Output of a DFT surrogate (not first-principles results)

[ML-r2SCAN meta-GGA] (221) Si3RuO surface (#63): E_surf = 1.05 J/m²
[ML-r2SCAN meta-GGA] (101) Cd3(GaO3)2 surface (#58): H adsorption energy (r2SCAN) = -0.42 eV
[ML-DFT (PBEsol)] (211) Pt5GeSi2 surface (#140): E_surf = 1.20 J/m²
[ML-r2SCAN meta-GGA] SrPtGa (#198): predicted energy band gap = 0.00 eV
[ML-r2SCAN meta-GGA] Ca2CdGe2O7 (#113), pair of Ge_Cd and Cd_Ge antisite defects, charge: 0: ΔE for site exchange of a nearby atom pair = 1.80 eV
[ML-r2SCAN+rVV10] a-Ga0.46Ge0.28Se0.26 (remark: a learned potential made the glass): E-modulus = 70 GPa
[an ML model of a dielectric-dependent hybrid + spin-orbit coupling] junction between LaInO3 and BiScO3 (substrate: LaSc0.25In0.75O3(001)) (remark: this method failed a lab check): valence band offset (LaInO3 relative to BiScO3) = -0.59 eV
[ML-r2SCAN+rVV10] Ga2In3Bi2 (Pnnm): modulus of rigidity = 10.7 GPa
[ML-r2SCAN+D3] a-Si0.12As0.42Te0.17Se0.29 (remark: a learned potential made the glass): ΔEf = -0.04 eV per atom
[ML-r2SCAN+rVV10 with HSE06 band edges] Sr2NBr(0001)/ZrS3(001) stack: valence band offset (Sr2NBr relative to ZrS3) = 0.66 eV
[ML-r2SCAN meta-GGA] amorphous Hf69Al22Si9 oxide (remark: a learned potential made the glass): static dielectric constant ε0 = 15.2
[ML-DD-RSH-CAM] MgGa2GeN4 (I-42m), Ga on Ge's site (remark: further charges may be stable): (0/1-) defect level above the top of the valence band = 1.02 eV
[ML-r2SCAN meta-GGA] Na2SrI4 (#139): bulk modulus B = 15.5 GPa
[ML-HSE06 + spin-orbit coupling] junction between ZnTe0.375Se0.625 and InP0.6875As0.3125 (substrate: GaAs0.6875Sb0.3125(001)) (remark: this method failed a lab check): valence band offset (ZnSe0.625Te0.375 relative to InAs0.3125P0.6875) = -0.18 eV
[ML-r2SCAN meta-GGA] Li8Pd3PtAu8 (#74): unscreened plasma frequency = 4.56 eV
[ML-r2SCAN meta-GGA] (210) Ta3Ge surface (#223): E_surf = 2.23 J/m²